# Values estimated by a neural network for materials that may not exist

At the ML-DFT (r2SCAN) level, Mo3Si on AlN(0001) shows an interfacial energy σ of 2.63 J/m2.